Mg2Co2Ru2ZnAl in P-4m2 | ML-DFT (r2SCAN) | mean sound velocity vm 3.53 km s⁻¹
SrCa2(MoS3)3 in Amm2 | ML-r2SCAN shifted to the HSE06 gap | refractive index n (λ = 589 nm) 3.54
CsRu2Si2 in I4/mmm, No. 139 | ML-DFT (r2SCAN) | atomisation energy per atom 4.86 eV/atom
I9Ta2Tl3 in P63/mmc, No. 194 | ML-r2SCAN+rVV10 shifted to the HSE06 gap | estimated E_onset − Eg 0.190 eV